Estimates for ideal, clean interfaces

We ran ML-predicted r2SCAN+rVV10 on a scheelite-type CaZnF4 (001)/monoclinic BiVO4 (010) junction and found that its work of separation per unit area is 1.3 J m⁻².
When a fcc Cu (111)/fluorite CaF2 (110) junction is calculated with ML-predicted r2SCAN+rVV10 (remark: this method failed a lab check: work of separation), the work of separation per unit area is 0.47 J m⁻².
We ran ML-predicted r2SCAN+rVV10 on a cubic C (110)/cubic BaZrO3 (110) junction and found that its work of separation per unit area is 2.15 J m⁻².
We ran ML-predicted r2SCAN+rVV10 on an orthorhombic BaMgF4 (010)/cubic ZrO2 (110) junction and found that its work of separation per unit area is 0.93 J m⁻².
We ran ML-predicted r2SCAN+rVV10 on a cubic GaSb (110)/rock-salt NaI (110) junction and found that its work of separation per unit area is 0.49 J m⁻².
When a rhombohedral Bi4Se3 (0001)/bcc W (100) junction is calculated with ML-predicted r2SCAN+rVV10, the work of separation per unit area is 2.71 J m⁻².
When the TiN (001)/MoO3 (100) interface is calculated with ML-predicted r2SCAN+rVV10 (remark: this method failed a lab check: a work of adhesion's change between two substrates), the interface separation energy is 1.47 J m⁻².
We ran ML-predicted r2SCAN+rVV10 on the Al (001)/B-terminated ReB2 (0001) interface (remark: this method has passed no lab check, and failed one on pairs that react) and found that its interface separation energy is 2.21 J m⁻².
We ran ML-predicted r2SCAN+rVV10 on a B2 HoRh (110)/orthorhombic LaInO3 (001) junction (remark: this method failed a lab check: work of separation) and found that its work of separation per unit area is 2.61 J m⁻².
When a tetragonal KAlF4 (102)/tetragonal CdSnAs2 (101) junction is calculated with ML-predicted r2SCAN+rVV10, the work of separation per unit area is 0.27 J m⁻².
We ran ML-predicted r2SCAN+rVV10 on Cmcm ScGe(001) on I4/mmm NbGa3(112) and found that its work of separation per unit area is 2.22 J m⁻².
We ran ML-predicted r2SCAN+rVV10 on Pm-3m FeNi3(100) on Immm Nb3B4(001) and found that its work of separation per unit area is 4.62 J m⁻².
When a B2 YAg (111)/fcc Pb (100) junction is calculated with ML-predicted r2SCAN+rVV10, the work of separation per unit area is 1.78 J m⁻².
When a cubic DyH2 (111)/hexagonal CuS (0001) junction is calculated with ML-predicted r2SCAN+rVV10, the work of separation per unit area is 2.81 J m⁻².
We ran ML-predicted r2SCAN+rVV10 on a tetragonal WSi2 (001)/cubic SiC2N4 (100) junction (remark: this method failed a lab check: work of separation) and found that its work of separation per unit area is 1.4 J m⁻².
When the Nb (110)/Hf-terminated HfB2 (0001) interface is calculated with ML-predicted r2SCAN+rVV10 (remark: this method has passed no lab check, and failed one on pairs that react), the interface separation energy is 4.66 J m⁻².
When an orthorhombic KAuO2 (010)/cubic ZnGa2O4 (100) junction is calculated with ML-predicted r2SCAN+rVV10, the work of separation per unit area is 0.98 J m⁻².
When the Pt (111)/YAlO3 (001) interface is calculated with ML-predicted r2SCAN+rVV10 (remark: this method failed a lab check: a work of adhesion's change between two substrates), the interface separation energy is 1.47 J m⁻².
We ran ML-predicted r2SCAN+rVV10 on Cmce KO(111) on Pmc21 AlInN2(010) [wurtzite (10-10)] and found that its work of separation per unit area is 0.61 J m⁻².
When a tetragonal BaCu2O2 (001)/trigonal CaMg2Sb2 (0001) junction is calculated with ML-predicted r2SCAN+rVV10, the work of separation per unit area is 1.56 J m⁻².
We ran ML-predicted r2SCAN+rVV10 on an orthorhombic ZrSi (010)/trigonal SiTe2 (0001) junction and found that its work of separation per unit area is 1.18 J m⁻².
When an orthorhombic Ti6Ge5 (011)/rhombohedral Ni3S2 (21-31) junction is calculated with ML-predicted r2SCAN+rVV10, the work of separation per unit area is 2.93 J m⁻².
We ran ML-predicted r2SCAN+rVV10 on a tetragonal BaAl2Te4 (100)/orthorhombic BaAu2P4 (001) junction and found that its work of separation per unit area is 0.61 J m⁻².
When a δ-ZnCl2 (010)/tetragonal KGa3 (112) junction is calculated with ML-predicted r2SCAN+rVV10, the work of separation per unit area is 0.77 J m⁻².
When a cubic CoAl (100)/cubic CoCr2O4 (110) junction is calculated with ML-predicted r2SCAN+rVV10 (remark: this method failed a lab check: work of separation), the work of separation per unit area is 2.71 J m⁻².
We ran ML-predicted r2SCAN+rVV10 on the Mg (0001)/HfSi2 (111) interface (remark: this method has passed no lab check, and failed one on pairs that react) and found that its interface separation energy is 1.82 J m⁻².
When a fcc Cu (111)/orthorhombic Ba5Sb4 (201) junction is calculated with ML-predicted r2SCAN+rVV10 (remark: this method failed a lab check: work of separation), the work of separation per unit area is 1.5 J m⁻².
When an orthorhombic PtSi (100)/cubic ZnSe (110) junction is calculated with ML-predicted r2SCAN+rVV10 (remark: this method failed a lab check: work of separation), the work of separation per unit area is 0.85 J m⁻².
When a fcc Ag (100)/zinc-blende AlSb (110) junction is calculated with ML-predicted r2SCAN+rVV10 (remark: this method failed a lab check: work of separation), the work of separation per unit area is 1.22 J m⁻².
When a hexagonal Tm (0001)/tetragonal CoSn2 (100) junction is calculated with ML-predicted r2SCAN+rVV10, the work of separation per unit area is 2.92 J m⁻².
When an orthorhombic Pd3S (110)/perovskite GdScO3 (001) junction is calculated with ML-predicted r2SCAN+rVV10 (remark: this method failed a lab check: work of separation), the work of separation per unit area is 1.67 J m⁻².
We ran ML-predicted r2SCAN+rVV10 on Fm-3m ScSb(100) on P63/mmc NbSe2(0001) and found that its work of separation per unit area is 0.57 J m⁻².